# A fitted model's guesses for known or invented materials (not first-principles results)

We ran ML-HSE06 on Zr4MnRh3 (space group Im-3m) and found that its estimated energy gap is 0.00 eV. We ran ML-HSE06 on AgCuZrTe$_3$ (space group C2/m) and found that its estimated energy gap is 0.54 eV.